# ML estimates for possibly hypothetical materials

ML-r2SCAN predicts that FeRh₄CuIn₂ intermetallic (P1, #1) has a plasma frequency of 3.78 eV. ML-r2SCAN gives barium iron arsenide (BaFe₈As₄) (I4/m, #87) a plasma frequency of 2.13 eV. ML-HSE06 predicts that V_O in Ti₅Sn₁₇Sb₂O₄₈ (C2, #5) (remark: further charges may be stable) has a transition level above valence band (+1/0) of 1.16 eV. ML-HSE06 predicts that interstitial H in AgInZnPbSe4 (I-4) (remark: further charges may be stable) has a transition level above valence band (+1/0) of 0.97 eV. ML-PBEsol gives strontium vanadium nitride (SrVN₂) (R3̄m, #166) a shear modulus of 92 GPa. ML-r2SCAN gives LaTiPt2Zn (I-4m2) a formation energy of -0.94 eV/atom. ML-PBEsol gives calcium zinc germanide (Ca₃Zn₄Ge₂) (C2/m, #12) a shear modulus of 37.0 GPa. ML-HSE06 predicts that GaCoMoNO₄ (P2₁/c, #14) has an electronic permittivity of 4.70.